Surrogate-model predictions

{"compound": "cubic LaTe(100) grown on B1 NdSb(100)", "method": "ML-estimated r2SCAN+rVV10", "W_sep [J/m^2]": 1.28}
{"compound": "Pm-3m ThRh3(100) on P63/mmc Nb2GaC(0001)", "method": "ML-estimated r2SCAN+rVV10", "W_sep [J/m^2]": 5.62}
{"compound": "body-centered cubic Nb(100) grown on monoclinic NbAs2(20-1)", "method": "ML-estimated r2SCAN+rVV10", "W_sep [J/m^2]": 4.05}
{"compound": "Fm-3m Co2FeAl(111) on P6/mmm TaB2(0001)", "method": "ML-estimated r2SCAN+rVV10", "W_sep [J/m^2]": 4.83}